Machine-learning estimates, not calculations

estimated HSE predicts that the Zn_Sn–Cu_i complex in rutile tin dioxide (No. 136) has a binding energy (positive if they attract) (Zn_Sn(-2) + Cu_i(+1) → Zn_Sn–Cu_i(-1)) of 1.69 eV.
estimated HSE predicts that the Fe_In–F_i complex in bixbyite indium oxide has a binding energy (positive if they attract) (between neutral defects) of 0.29 eV.